Estimates from a network trained on simulations for known or invented materials (not first-principles results).

Within ML-DFT (r2SCAN), a (110)-oriented Ba₂MgNi₂ surface in Immm is found to have a surface energy σ of 0.44 J/m2.

Within ML-DFT (r2SCAN), a (112)-oriented IrAs₆In surface in I4/mmm is found to have a surface energy σ of 0.41 J/m2.

Within ML-DFT (r2SCAN), a (100)-oriented Mn₂Ge₃O₈ surface in C2/c is found to have a surface energy σ of 0.79 J/m2.

Within ML-DFT (r2SCAN), the (131) surface of Na3Mg2AsS6 in C2/m is found to have a surface energy σ of 0.31 J/m2.